Surrogate-model predictions

P63/mmc Co(0001) on I-42d AgGaS2(110); estimated r2SCAN+rVV10 (remark: this method failed a lab check: work of separation); interfacial work of separation: 1.95 J/m2
hexagonal BaAg5(10-10) deposited on hexagonal Co(0001); estimated r2SCAN+rVV10; interfacial work of separation: 2.14 J/m2
cubic ZnS(110) deposited on cubic LiI(110); estimated r2SCAN+rVV10; interfacial work of separation: 0.29 J/m2
Fm-3m PaN(111) on Fm-3m LaSb(100); estimated r2SCAN+rVV10; interfacial work of separation: 1.75 J/m2
La(111) on MoSi2(001); estimated r2SCAN+rVV10 (remark: this method has passed no lab check, and failed one on pairs that react); interfacial work of separation: 3.33 J/m2
F-43m ZnSe(100) on P-3m1 SrMg2Sb2(0001); estimated r2SCAN+rVV10; interfacial work of separation: 0.83 J/m2
I41/amd Mo2N(001) on I4/mcm Hf2Si(101); estimated r2SCAN+rVV10; interfacial work of separation: 3.52 J/m2
monoclinic Nb2Se3(10-1) deposited on orthorhombic HfGeTe4(010); estimated r2SCAN+rVV10 (remark: this method failed a lab check: work of separation); interfacial work of separation: 0.25 J/m2
orthorhombic SrZnO2(001) deposited on tetragonal La2Pd2O5(100); estimated r2SCAN+rVV10; interfacial work of separation: 1.67 J/m2
cubic TiIr3(111) deposited on tetragonal Zr2Si(001); estimated r2SCAN+rVV10; interfacial work of separation: 4.87 J/m2
NaCl-type TbTe(100) deposited on tetragonal V8N(110); estimated r2SCAN+rVV10; interfacial work of separation: 2.17 J/m2
tetragonal BaNb4O6(100) deposited on cubic VN(100); estimated r2SCAN+rVV10; interfacial work of separation: 3.53 J/m2
R-3m PdCoO2(01-12) on R-3m CdCl2(0001); estimated r2SCAN+rVV10 (remark: this method failed a lab check: work of separation); interfacial work of separation: 0.32 J/m2
Y(0001) on C-terminated WC(0001); estimated r2SCAN+rVV10 (remark: this method has passed no lab check, and failed one on pairs that react); interfacial work of separation: 6.24 J/m2
hexagonal Re(10-11) deposited on α-Cr2O3(01-12); estimated r2SCAN+rVV10 (remark: this method failed a lab check: work of separation); interfacial work of separation: 2.68 J/m2
hexagonal Zr5Al3C(10-10) deposited on NaCl-type LiH(100); estimated r2SCAN+rVV10 (remark: this method failed a lab check: work of separation); interfacial work of separation: 0.95 J/m2
I41md TaAs(101) on R-3m NaYS2(0001); estimated r2SCAN+rVV10 (remark: this method failed a lab check: work of separation); interfacial work of separation: 0.45 J/m2
tetragonal MgH2(110) deposited on cubic K2PdCl6(100); estimated r2SCAN+rVV10; interfacial work of separation: 0.2 J/m2
Pm-3m NdCd(110) on P4mm BaTiO3(100); estimated r2SCAN+rVV10 (remark: this method failed a lab check: work of separation); interfacial work of separation: 2.43 J/m2
Ni(001) on Mo2C(101) (ζ-Fe2N structure); estimated r2SCAN+rVV10 (remark: this method has passed no lab check, and failed one on pairs that react); interfacial work of separation: 4.26 J/m2
cubic PdCu3(100) deposited on fcc Pb(100); estimated r2SCAN+rVV10; interfacial work of separation: 2.25 J/m2
cubic LaZn(110) deposited on tetragonal TaAs(103); estimated r2SCAN+rVV10; interfacial work of separation: 2.16 J/m2
cubic RuAl(110) deposited on rhombohedral KLaO2(10-14); estimated r2SCAN+rVV10 (remark: this method failed a lab check: work of separation); interfacial work of separation: 0.79 J/m2
Sc(0001) on Al-terminated AlB2(0001); estimated r2SCAN+rVV10 (remark: this method has passed no lab check, and failed one on pairs that react); interfacial work of separation: 3.15 J/m2
rhombohedral Ni3C(01-12) deposited on rhombohedral Fe2O3(0001); estimated r2SCAN+rVV10 (remark: this method failed a lab check: work of separation); interfacial work of separation: 2.85 J/m2
monoclinic CoGe(100) deposited on trigonal PtSe2(0001); estimated r2SCAN+rVV10; interfacial work of separation: 1 J/m2
cubic ZrRu(110) deposited on marcasite-type OsSb2(010); estimated r2SCAN+rVV10 (remark: this method failed a lab check: work of separation); interfacial work of separation: 2.55 J/m2
fcc Rh(111) deposited on cubic KZnF3(100); estimated r2SCAN+rVV10 (remark: this method failed a lab check: work of separation); interfacial work of separation: 1.05 J/m2
antifluorite K2Te(111) deposited on cubic BaZrO3(100); estimated r2SCAN+rVV10; interfacial work of separation: 0.51 J/m2
F-43m ErAuSn(110) on F-43m BeS(110); estimated r2SCAN+rVV10; interfacial work of separation: 1.11 J/m2
rhombohedral Y2C(10-14) deposited on orthorhombic K2S3(110); estimated r2SCAN+rVV10 (remark: this method failed a lab check: work of separation); interfacial work of separation: 2.46 J/m2
orthorhombic NiGe(101) deposited on monoclinic InTaO4(110); estimated r2SCAN+rVV10 (remark: this method failed a lab check: work of separation); interfacial work of separation: 1.28 J/m2